Estimates only: a machine-learned model predicted what each named method would give, and no value below is a calculation or measurement. Some random noise has been added.

With ML-estimated HSE06, the pairing energy (positive = bound) for neutral pair from neutral constituents for Bi on As's site next to interstitial C in cubic BAs (F-43m) is 0.4 eV.
Within the ML-estimated r2SCAN approximation, the interfacial segregation energy (energy at the preferred interface site, taking the semiconductor interior as zero) for the Fe interstitial placed at the ScSi-on-Si(111) interface (remark: an idealized interface) takes the value -1.8 eV.
Applied to interstitial Pt next to interstitial Pt in ZnTe (F-43m), ML-estimated HSE06 gives the pairing energy (energy released on pairing) for neutral defects as about 1.1 eV.
In the ML-estimated HSE06 description of a complex of a Te atom occupying an O lattice site and Sc at an interstitial site (Te_O–Sc_i) in rock-salt MgO, the binding energy (positive if they attract) (between neutral defects) is 1.4 eV.
The ML-estimated HSE06 data give the Eb (neutral pair from neutral constituents, positive = bound) for the Co-S pair (Co_i–S_i) in diamond cubic silicon as 1.4 eV.
